# Machine-learning estimates for real and hypothetical materials (not first-principles results)

According to ML-r²SCAN+rVV10 with HSE06 band edges, cubic ZnS(110) with a cubic ScAl₃(111) overlayer (remark: this method failed a lab check) has a Schottky barrier to the conduction band of 1.13 eV. At the ML model of the study of a defect (r²SCAN, against HSE06's band edges) level, Li at an interstitial site in magnesium oxide (MgO) (remark: further charges may be stable) shows an E_form (mid-gap Fermi level, growth conditions favoring the defect) of 1.99 eV. According to ML-r2SCAN meta-GGA, Sn₃W/a-HfSiO₄ (remark: a learned potential made the glass) has a work of adhesion Wad for rigid separation of 0.23 J m-2. According to ML-r2SCAN meta-GGA, a (100) slab of tetragonal calcium manganese iridium phosphide (CaMnIrP₂) [I-4m2] has a ΔE_H₂O* (r2SCAN) of -0.89 eV. According to ML-r²SCAN+rVV10, SiZrYOx glass (Si:Zr:Y = 66:25:9) (remark: a learned potential made the glass) has a density of 3.24 g/cm^3. At the ML-r²SCAN+rVV10 with HSE06 band edges level, the tetragonal AgAuF₄(112)/tetragonal Th₂N₂Te(101) interface shows a valence-band offset (AgAuF₄ minus Th₂N₂Te) of -1.67 eV. At the ML-r²SCAN+rVV10 level, orthorhombic Nb₁₂Te₂As₉Se₇ [Cmmm] shows a bulk modulus B0 of 67 GPa. At the ML-r²SCANh level, monoclinic sodium silver titanium oxide (Na₃AgTi₂O₆) [C2/m] shows a static dielectric constant of 22.8. According to ML-r²SCAN+U, trigonal W₄Ti₇Ca₁₂IO₃₆ [P-3m1] has a bulk modulus B0 of 168 GPa. According to ML-r2SCAN meta-GGA, amorphous Co60Sr32Ba8 oxynitride with 61% N (remark: a learned potential made the glass) has an ε(0) of 14.8. According to ML-r²SCAN+rVV10, single-layer BiOI/ZrSiTe has a work of adhesion W_adh for rigid separation of 0.22 J m-2. According to an ML model of the study of adsorption in HSE06+D4 (starting from r²SCAN's structures), a (110) slab of cubic Ni-Ta-Rh compound Ni₂TaRh [Fm-3m] has an energy of adsorption of hydrogen from D4-corrected HSE06 of -1.00 eV. According to an ML model of the study of a defect (r²SCAN+rVV10, against HSE06's band edges), a substitutional Te impurity at the Bi site in tetragonal CoBiC₃O₃ [I4₁/amd] (remark: further charges may be stable) has an E_form (mid-gap Fermi level, growth conditions favoring the defect) of 1.47 eV. At the ML-r²SCAN+rVV10 with HSE06 band edges level, the trigonal Ho₂O₂Se(0001)/tetragonal HfO₂(001) interface (remark: 4f levels left out) shows a valence-band offset (Ho₂O₂Se minus HfO₂) of 2.94 eV. At the ML-r²SCAN+rVV10 with HSE06 band edges level, a substitutional In impurity at the Cd site in tetragonal cadmium beryllium telluride (CdBeTe₂) [I-42d] (remark: further charges may be stable) shows a (0/-) CTL above the VBM of 1.92 eV. At the ML-DFT (PBEsol) level, cubic barium manganese platinum oxide (Ba₃MnPt₂O₉) [Pm-3m] shows an electron-phonon resistivity at 300 K of 50 μΩ-cm. According to ML-HSE06 hybrid DFT, RbMgAsS4 [P21/m] has an estimated band gap of 2.96 eV. At the ML-r²SCAN+rVV10 with HSE06 band edges level, the rock-salt NdN(100)/tetragonal BaTiO₃(110) interface (remark: 4f levels left out) shows a valence-band offset (NdN minus BaTiO₃) of 2.84 eV. According to ML-r2SCAN meta-GGA, hexagonal potassium scandium telluride (KSc₆Te₈) [P-6m2] has an estimated band gap of 0.00 eV. At the ML-r²SCAN+rVV10 with HSE06 band edges level, the tetragonal LaCuOSe(100)/kesterite Cu₂ZnSnS₄(100) interface shows a valence-band offset (LaCuOSe minus Cu₂ZnSnS₄) of 0.54 eV. According to ML-r2SCAN meta-GGA, tetragonal lithium germanide (Li₄Ge) [I4/m] has a mean linear CTE at 300 K of 32.5 10⁻⁶/K. At the ML-r²SCAN+rVV10 with HSE06 band edges level, the tetragonal ZnP₂(001)/rhombohedral CuFeO₂(01-12) interface shows a valence-band offset (ZnP₂ minus CuFeO₂) of 0.21 eV. According to ML-r2SCAN meta-GGA, Cs6SiSn2Sb6 [P-1] has an E_f of -0.49 eV per atom. According to ML-r2SCAN meta-GGA, Rh in dilute solid solution in W has a solution energy relative to the elemental solute of 0.97 eV. According to ML-r2SCAN meta-GGA, the (010) surface of Zr3Fe2IrB3 [Amm2] has a γ_surf of 2.69 J m-2. At the ML-r²SCAN+D3 level, As–Sb–Se glass (34 at.% As, 6 at.% Sb and 60 at.% Se) (remark: a learned potential made the glass) shows an estimated band gap Eg excluding band-tail states of 1.64 eV. According to ML-r2SCAN meta-GGA, the (210) surface of La4ThMn6In6H7 [P-43m] has a γ_surf of 1.05 J m-2. According to ML-HSE06 + SOC, Al0.1875Ga0.8125As/In0.75Al0.25As0.1875P0.8125 on GaP(001) (remark: this method failed a lab check) has a conduction-band offset (In₀.₇₅Al₀.₂₅As₀.₁₈₇₅P₀.₈₁₂₅ minus Al₀.₁₈₇₅Ga₀.₈₁₂₅As) of -0.30 eV. According to ML-r²SCAN with hybrid band edges, a-Si₀.₈Mg₀.₂O₁.₈ on top of GaN (remark: a learned potential made the glass; this method failed a lab check) has a conduction band offset (Si₀.₈Mg₀.₂O₁.₈ relative to GaN) of 3.75 eV. According to ML-r2SCAN meta-GGA, monoclinic Sn₂Ge₂O₇ [C2] (remark: without LO-TO splitting) has a highest phonon wavenumber at q = 0 (without LO–TO splitting) of 881 cm-1. At the ML-r²SCAN with HSE06 band edges level, a substitutional Br impurity at the O site in monoclinic strontium calcium oxide (SrCa₄O₅) [C2/m] (in the growth that favours it most) (remark: further charges may be stable) shows a ΔHf (EF = E_VBM + Eg/2) of 0.96 eV. At the ML-r²SCAN+rVV10 level, a (100) slab of monoclinic NaCs₂As₃O₉ [P2₁/c] shows a γ_surf of 0.30 J m-2.